Estimates, from a fitted model

# ML-estimated fundamental band gap [electronvolts]; ML-estimated modulus of compression [GPa]; ML-estimated energy of formation [eV/atom]; ML-estimated thermal conductivity [W/(m K)]
Lu0.44Yb0.56VO4: 3.65, 145, -3.15, 4.6
In0.4Ga0.6Sb0.32P0.68: 1.34, 71, -0.35, 5.6
EuGd2CaO5 (P21/c): 2.69, 118, -3.57, 2.0
B7SiSe5I: 2.69, 38.7, -0.23, 10
TiTl2Cu2S4 (P42/mcm): 1.67, 42.0, -0.75, 0.9
Tl6Cu(PO5)2: 2.22, 35.4, -1.52, 1.2
SrNbON: 1.00, 169, -2.08, 9
Ba4HAuO6: 2.43, 71, -2.26, 1.3